Rough figures, taken from calculations and perturbed at random

## θ-Al2O3 in C2/m, fluorine in place of one oxygen atom paired with a fluorine atom occupying an oxygen site
approximate HSE06 results
complex binding energy for total charge 0: 1.19 eV

## monoclinic HfO2, Si_Hf substitutional defect paired with the Lu-on-Hf substitution at nearest-neighbour distance
approximate HSE06 results
binding energy (positive if they attract) (Lu_Hf(-1) + Si_Hf(+1) → Lu_Hf–Si_Hf(0)): 0.72 eV